| Formula | Functional | Free energy of segregation to grain boundaries [eV] |
|---|---|---|
| W(N) alloy at 750 K | ML-r2SCAN | -2.8 |
| Cr in Ta at 400 K | ML-r2SCAN | -0.6 |
| Al(Cd) alloy at 750 K | ML-r2SCAN | -0.4 |
| Ba in Au at 750 K | ML-r2SCAN | -1.6 |
| W(Bi) alloy at 700 K | ML-r2SCAN | -2.3 |
| Ta(Zn) alloy at 600 K | ML-r2SCAN | -0.8 |
| Cu(Be) alloy at 800 K | ML-r2SCAN | -0.4 |
| Cu(Br) alloy at 500 K | ML-r2SCAN | -1.2 |
| Ti in Cu at 700 K | ML-r2SCAN | -0.4 |
| W(O) alloy at 500 K | ML-r2SCAN | -3.2 |
| Mg in Cu at 850 K | ML-r2SCAN | -0.4 |
| Mo(Mg) alloy at 650 K | ML-r2SCAN | -0.5 |
| Al(H) alloy at 500 K | ML-r2SCAN | -0.2 |
| Pt(Be) alloy at 600 K | ML-r2SCAN | -0.4 |
| Cu(Ba) alloy at 500 K | ML-r2SCAN | -2.3 |
| Au(Zn) alloy at 500 K | ML-r2SCAN | -0.2 |
| Cu(Au) alloy at 500 K | ML-r2SCAN | -0.3 |
| W(Sn) alloy at 600 K | ML-r2SCAN | -1.5 |
| Rh(S) alloy at 500 K | ML-r2SCAN | -1.6 |
| Cu(S) alloy at 650 K | ML-r2SCAN | -1.0 |
| Al(B) alloy at 850 K | ML-r2SCAN | -0.8 |
| Rh(Sc) alloy at 550 K | ML-r2SCAN | -0.5 |
| Mo(Cl) alloy at 600 K | ML-r2SCAN | -2.2 |
| W in Al at 850 K | ML-r2SCAN | -0.3 |
| Al(Tc) alloy at 700 K | ML-r2SCAN | -0.3 |
| Tc in Ti at 800 K | ML-r2SCAN | -0.4 |
| Ti(P) alloy at 400 K | ML-r2SCAN | -0.7 |
| Ba in Mo at 750 K | ML-r2SCAN | -2.5 |
| Ru in an hcp Co matrix (T = 750 K) | ML-r2SCAN | -0.2 |
| Al(W) alloy at 900 K | ML-r2SCAN | -0.3 |
| Ba in an hcp Co matrix (T = 850 K) | ML-r2SCAN | -2.0 |
| Mo(B) alloy at 850 K | ML-r2SCAN | -2.9 |